Estimates for ideal, clean interfaces

At the estimated r²SCAN+rVV10 level, Cr(100)/Ni3P(100) shows an ideal work of separation of 3.86 J/m^2.

According to estimated r²SCAN+rVV10, AgMg(110) on CaTiO3(100) (orthorhombic perovskite structure) (remark: this method failed a lab check: a work of adhesion's change between two substrates) has an ideal work of separation of 1.05 J/m^2.

According to estimated r²SCAN+rVV10, Mo5Si3(100)/Zn(10-10) has an ideal work of separation of 3.26 J/m^2.

At the estimated r²SCAN+rVV10 level, ZrTe(10-10)/TiGa3(101) shows an ideal work of separation of 1.01 J/m^2.

According to estimated r²SCAN+rVV10, LiTl(111)/Mo5Si3(101) has an ideal work of separation of 2.06 J/m^2.

According to estimated r²SCAN+rVV10, P6/mmm YSi2(10-10) on Fm-3m PtSn2(111) has an ideal work of separation of 1.24 J/m^2.

At the estimated r²SCAN+rVV10 level, Na(110)/TaB2(0001) shows an ideal work of separation of 1.79 J/m^2.

At the estimated r²SCAN+rVV10 level, P4/nmm SnO(001) on Fd-3m ZnRh2O4(100) shows an ideal work of separation of 1.38 J/m^2.

According to estimated r²SCAN+rVV10, TmMg(110)/Xe(110) (remark: this method failed a lab check: work of separation) has an ideal work of separation of 0.42 J/m^2.

According to estimated r²SCAN+rVV10, Nb3Te(111)/Pb(111) has an ideal work of separation of 2.24 J/m^2.

According to estimated r²SCAN+rVV10, cubic ZnS(110)/NdAlO3(10-14) has an ideal work of separation of 0.89 J/m^2.

According to estimated r²SCAN+rVV10, Fd-3m HfMo2(111) on I4/mcm V5Si3(101) has an ideal work of separation of 5.38 J/m^2.

At the estimated r²SCAN+rVV10 level, FeNi(100)/Ni3Sn4(20-1) shows an ideal work of separation of 3.09 J/m^2.

At the estimated r²SCAN+rVV10 level, CuS(0001)/Mo(100) shows an ideal work of separation of 3.9 J/m^2.

According to estimated r²SCAN+rVV10, P4/nmm ZrSiS(001) on I-42d AgInS2(101) (remark: this method failed a lab check: work of separation) has an ideal work of separation of 0.37 J/m^2.

At the estimated r²SCAN+rVV10 level, β-Co(110)/LaMg3(110) shows an ideal work of separation of 2.97 J/m^2.

According to estimated r²SCAN+rVV10, P21/m TiS3(001) on Fddd InOF(100) has an ideal work of separation of 0.34 J/m^2.

At the estimated r²SCAN+rVV10 level, VRh3(110)/YTaO4(001) (remark: this method failed a lab check: work of separation) shows an ideal work of separation of 1.65 J/m^2.

At the estimated r²SCAN+rVV10 level, Ga(111)/DyH2(110) shows an ideal work of separation of 1.52 J/m^2.

At the estimated r²SCAN+rVV10 level, Ti(0001) on Zr-ended ZrB2(0001) (aluminium diboride structure) (remark: this method has passed no lab check, and failed one on pairs that react) shows an ideal work of separation of 4.26 J/m^2.

According to estimated r²SCAN+rVV10, Fe3Al(110)/LaInO3(001) (remark: this method failed a lab check: work of separation) has an ideal work of separation of 2.7 J/m^2.

At the estimated r²SCAN+rVV10 level, PrCd(110)/ZnAl2O4(100) (remark: this method failed a lab check: work of separation) shows an ideal work of separation of 2.75 J/m^2.

At the estimated r²SCAN+rVV10 level, Fm-3m K2PtCl6(100) on Pnma BaBr2(100) shows an ideal work of separation of 0.25 J/m^2.

At the estimated r²SCAN+rVV10 level, La4Ti3O12(0001)/CoAl2O4(111) shows an ideal work of separation of 1.34 J/m^2.